These calculated values have been blurred a little, so none is exact.

For the binding energy (energy cost of separating the pair) for Ga<sub>Ge</sub>′ + H<sub>i</sub><sup>•</sup> → (Ga<sub>Ge</sub>–H<sub>i</sub>)<sup>×</sup> for the (H<sub>i</sub>–Ga<sub>Ge</sub>) defect complex in rutile germanium dioxide, the approximate hybrid DFT (HSE06) value is about 0.71 eV.
Density functional theory with approximate HSE06 with spin–orbit coupling puts the conduction-band offset (AlAs<sub>0.375</sub>P<sub>0.625</sub> minus GaAs) for a GaAs/AlAs<sub>1−x</sub>P<sub>x</sub> (x = 0.625) heterostructure, coherently strained to (001)-oriented GaAs at about -0.45 eV.
Approximate DFT (r2SCAN) puts the diffusion activation energy Q for vacancy-mediated molybdenum diffusion on the aluminum sublattice in aluminum at 3.10 eV.
With approximate hybrid DFT (HSE06), the binding energy (energy cost of separating the pair) for neutral defects for the (V<sub>Hf</sub>–P<sub>Si</sub>) defect complex in zircon-type hafnium silicate (remark: P_Si–v_Hf can rearrange into a lower defect) is about 5.8 eV.
Applied to Co dissolved in Pt at 850 K, approximate DFT (r2SCAN) gives the GB segregation energy at the energetically preferred site as about 0.3 eV.
As for O (interstitial) at the boundary between the Si<sub>0.5</sub>Ge<sub>0.5</sub> layer and the underlying Si(001) (at a coverage of 1.69 × 10¹⁴ atoms cm⁻²) (remark: the alloy is an ordered stand-in), the E<sub>seg</sub> (relative to bulk Si<sub>0.5</sub>Ge<sub>0.5</sub>) with approximate hybrid DFT (HSE06) comes out at about -0.1 eV.
At the approximate r2SCAN (Ansatz, unrelaxed) level, the shift in the Schottky barrier for electrons for As substituting for Si in atomic layer 1 of the interface between amorphous Ti<sub>0.50</sub>Si<sub>0.50</sub> and Si (site 3, coordinated by 4 Ti and 2 Si, sample 14) is -0.02 eV.
Within approximate hybrid DFT (HSE06), the metastable charge-state transition level (2+/+) under the CBM for the (H<sub>i</sub>–C<sub>O</sub>) defect complex in polar orthorhombic hafnium oxide (Pca2<sub>1</sub>) comes to about 3.61 eV.
For the conduction-band offset (BN minus LaOBr) for monolayer BN stacked on monolayer LaOBr, the approximate r2SCAN+rVV10 with HSE06 band edges value is about 1.8 eV.
In the case of the (O<sub>i</sub>–Zr<sub>In</sub>) defect complex in bixbyite indium oxide, the metastable charge-state transition level (+/0) under the CBM from approximate hybrid DFT (HSE06) is about 0.32 eV.
